| compound | symmetry | method | effective mass of electrons [m0] |
|---|---|---|---|
| NaFeAs2O7 | C2 | ML-r2SCAN+U | 23 |
| KNiAsO4 | R-3, #148 | ML-r2SCAN+U | 0.5 |